# Machine-learning estimates (not calculations)

[ML-r2SCAN with HSE06 band edges] AlP (001) contacted by NbAu2 (remark: this method failed a lab check): n-type barrier height = 0.8 eV
[ML-r2SCAN with HSE06 band edges] GaN (10-10) contacted by GdB2 (remark: this method failed a lab check; 4f levels left out): n-type barrier height = 0.8 eV
[ML-r2SCAN with HSE06 band edges] c-BN (001) contacted by TiGe2 (remark: this method failed a lab check): n-type barrier height = 3.2 eV
[ML-r2SCAN with HSE06 band edges] HfH2 on AlN(10-10) (remark: this method failed a lab check): n-type barrier height = 2.3 eV
[ML-r2SCAN with HSE06 band edges] ScPt on diamond(111) (remark: this method failed a lab check): n-type barrier height = 4.2 eV
[ML-r2SCAN with HSE06 band edges] β-Ga2O3 (001) contacted by CaSi2 (remark: this method failed a lab check): n-type barrier height = -0.1 eV
[ML-r2SCAN with HSE06 band edges] β-Ga2O3 (010) contacted by Pd3Sn (remark: this method failed a lab check): n-type barrier height = 1.1 eV
[ML-r2SCAN with HSE06 band edges] VNi2Ga on Si(111) (remark: this method failed a lab check): n-type barrier height = 0.4 eV
[ML-r2SCAN with HSE06 band edges] Ga2AsSb (001) contacted by MoB (remark: this method failed a lab check): n-type barrier height = 0.1 eV
[ML-r2SCAN with HSE06 band edges] SiGe (110) contacted by Re3B (remark: this method failed a lab check): n-type barrier height = 0.6 eV
[ML-r2SCAN with HSE06 band edges] Cd2SeTe (001) contacted by YZn12 (remark: this method failed a lab check): n-type barrier height = -0.1 eV
[ML-r2SCAN with HSE06 band edges] RhGe on AlGaN2(0001) (remark: this method failed a lab check): n-type barrier height = 1.8 eV
[ML-r2SCAN with HSE06 band edges] Si (001) contacted by TiSb (remark: this method failed a lab check): n-type barrier height = 0.3 eV
[ML-r2SCAN with HSE06 band edges] diamond (001) contacted by NiSi (remark: this method failed a lab check): n-type barrier height = 4.6 eV
[ML-r2SCAN with HSE06 band edges] β-Ga2O3 (001) contacted by WB2 (remark: this method failed a lab check): n-type barrier height = 0.3 eV
[ML-r2SCAN with HSE06 band edges] V2Ga5 on c-BN(001) (remark: this method failed a lab check): n-type barrier height = 3.1 eV
[ML-r2SCAN with HSE06 band edges] AlGaAs2 (001) contacted by Ti2AlN (remark: this method failed a lab check): n-type barrier height = 0.7 eV
[ML-r2SCAN with HSE06 band edges] AlGaN2 (0001) contacted by Ni3Sn4 (remark: this method failed a lab check): n-type barrier height = 1.7 eV
[ML-r2SCAN with HSE06 band edges] ZrRh3 on In2AsP(001) (remark: this method failed a lab check): n-type barrier height = 0.0 eV
[ML-r2SCAN with HSE06 band edges] GaN (0001) contacted by ZrN (remark: this method failed a lab check): n-type barrier height = 1.0 eV
[ML-r2SCAN with HSE06 band edges] Si (110) contacted by ErPt3, with segregated Sb (remark: this method failed a lab check; 4f levels left out): n-type barrier height = 0.5 eV
[ML-r2SCAN with HSE06 band edges] 3C-SiC (110) contacted by LaOs2 (remark: this method failed a lab check): n-type barrier height = 0.5 eV
[ML-r2SCAN with HSE06 band edges] AlGaN2 (10-10) contacted by Cr (remark: this method failed a lab check): n-type barrier height = 1.7 eV
[ML-r2SCAN with HSE06 band edges] MnSi on GaN(10-10) (remark: this method failed a lab check): n-type barrier height = 0.8 eV
[ML-r2SCAN with HSE06 band edges] TiPdGe on AlN(0001) (remark: this method failed a lab check): n-type barrier height = 2.8 eV
[ML-r2SCAN with HSE06 band edges] 4H-SiC (000-1) contacted by NbN (remark: this method failed a lab check): n-type barrier height = 1.3 eV
[ML-r2SCAN with HSE06 band edges] diamond (110) contacted by Ti3Pd5 (remark: this method failed a lab check): n-type barrier height = 4.3 eV
[ML-r2SCAN with HSE06 band edges] BP (110) contacted by IrTe2 (remark: this method failed a lab check): n-type barrier height = 1.3 eV
[ML-r2SCAN with HSE06 band edges] Ge (001) contacted by NiAl (remark: this method failed a lab check): n-type barrier height = 0.5 eV
[ML-r2SCAN with HSE06 band edges] PdCu on O-terminated diamond(110) (remark: this method failed a lab check): n-type barrier height = 3.1 eV
[ML-r2SCAN with HSE06 band edges] β-Ga2O3 (100) contacted by RuO2 (remark: this method failed a lab check): n-type barrier height = 1.7 eV
[ML-r2SCAN with HSE06 band edges] c-BN (001) contacted by ZrPt3 (remark: this method failed a lab check): n-type barrier height = 3.6 eV